Surrogate-model predictions

RuAl (110) in contact with ZrSi2 (001) (C49 type) / ML-r2SCAN+rVV10 (remark: this method has passed no lab check, and failed one on pairs that react) / work of separation: 3.72 J m⁻²
R-3 Pd20Te7(11-20) on P4/mmm MnGa(001) / ML-r2SCAN+rVV10 / work of separation: 3.41 J m⁻²
orthorhombic MgTi2O5 (001) with a trigonal TiTe2 (0001) overlayer / ML-r2SCAN+rVV10 (remark: this method failed a lab check: work of separation) / work of separation: 0.31 J m⁻²
hexagonal Na3As (0001) with a face-centered cubic Rh (111) overlayer / ML-r2SCAN+rVV10 (remark: this method failed a lab check: work of separation) / work of separation: 1.47 J m⁻²
P21/m TaSe3(10-1) on Cmcm Nb2B3(010) / ML-r2SCAN+rVV10 / work of separation: 2.15 J m⁻²
monoclinic InTaO4 (010) with a 4H SiC (11-20) overlayer / ML-r2SCAN+rVV10 / work of separation: 3.24 J m⁻²
Fm-3m Ag(111) on Cmce BaSiN2(010) / ML-r2SCAN+rVV10 (remark: this method failed a lab check: work of separation) / work of separation: 0.61 J m⁻²
orthorhombic Ni3B (010) with a tetragonal Co2B (101) overlayer / ML-r2SCAN+rVV10 / work of separation: 4.92 J m⁻²
C-type Lu2Si2O7 (110) with an orthorhombic AlInN2 (100) [wurtzite (11-20)] overlayer / ML-r2SCAN+rVV10 / work of separation: 1.59 J m⁻²
monoclinic BaBiO3 (10-1) with a hexagonal Y5Ge3 (10-10) overlayer / ML-r2SCAN+rVV10 (remark: this method failed a lab check: work of separation) / work of separation: 4.57 J m⁻²
NiAs-type RhTe (10-11) with a tetragonal TaAs (103) overlayer / ML-r2SCAN+rVV10 / work of separation: 1.83 J m⁻²
cubic RbCl (110) with a SiC (110) (F-43m) overlayer / ML-r2SCAN+rVV10 / work of separation: 0.5 J m⁻²
body-centered cubic Ta (110) with a cubic Nb3Pt (110) overlayer / ML-r2SCAN+rVV10 / work of separation: 4.69 J m⁻²
Pm-3m TiRe(110) on Fm-3m Pd(110) / ML-r2SCAN+rVV10 / work of separation: 5.05 J m⁻²
P42/mnm IrO2(110) on Fm-3m TiC(100) / ML-r2SCAN+rVV10 / work of separation: 2.68 J m⁻²
NaCl-type KI (100) with a tetragonal Cs2HgO2 (001) overlayer / ML-r2SCAN+rVV10 / work of separation: 0.16 J m⁻²
marcasite-type OsSb2 (110) with a CsCl-type ErMg (110) overlayer / ML-r2SCAN+rVV10 (remark: this method failed a lab check: work of separation) / work of separation: 2.38 J m⁻²
tetragonal Ni2B (101) with a cubic HfN (100) overlayer / ML-r2SCAN+rVV10 / work of separation: 3.61 J m⁻²
cubic ZnSe2 (100) with a tetragonal BiOI (001) overlayer / ML-r2SCAN+rVV10 / work of separation: 0.23 J m⁻²
P63/mmc Ta2GaC(0001) on R-3m RbSmO2(10-11) / ML-r2SCAN+rVV10 (remark: this method failed a lab check: work of separation) / work of separation: 0.69 J m⁻²
tetragonal Hf3Te2 (001) with a 3C-Ag (111) overlayer / ML-r2SCAN+rVV10 / work of separation: 0.79 J m⁻²
NaCl-type TbN (100) with a 3C-Ag (111) overlayer / ML-r2SCAN+rVV10 (remark: this method failed a lab check: work of separation) / work of separation: 1.24 J m⁻²
cubic HfN (100) with a monoclinic MoTe2 (001) overlayer / ML-r2SCAN+rVV10 / work of separation: 1.48 J m⁻²
Pnma Ni2Ge(101) on Cmcm BaCu4S3(011) / ML-r2SCAN+rVV10 (remark: this method failed a lab check: work of separation) / work of separation: 1.65 J m⁻²
cubic CdTe (100) with a chalcopyrite AgGaTe2 (101) overlayer / ML-r2SCAN+rVV10 / work of separation: 0.38 J m⁻²
trigonal BaZnO2 (01-12) with a cubic CaSe (100) overlayer / ML-r2SCAN+rVV10 / work of separation: 1.18 J m⁻²
anti-K2NiF4-type Ca4P2O (101) with a B2 TmTl (111) overlayer / ML-r2SCAN+rVV10 (remark: this method failed a lab check: work of separation) / work of separation: 1.35 J m⁻²
fcc Cu (110) with a cubic PmPo (100) overlayer / ML-r2SCAN+rVV10 / work of separation: 1.87 J m⁻²
Cu3Au-type VIr3 (110) with a cubic YIr2 (110) overlayer / ML-r2SCAN+rVV10 / work of separation: 5.62 J m⁻²
orthorhombic V3B4 (001) with a cubic Fe4N (100) overlayer / ML-r2SCAN+rVV10 / work of separation: 5.38 J m⁻²
monoclinic HfZrO4 (001) [ferroelectric hafnia (100)] with a 413 MAX phase AlTi4N3 (0001) overlayer / ML-r2SCAN+rVV10 (remark: this method failed a lab check: work of separation) / work of separation: 3.3 J m⁻²
Fd-3m Fe3O4(100) on P4/mmm TiAl(001) / ML-r2SCAN+rVV10 / work of separation: 3.9 J m⁻²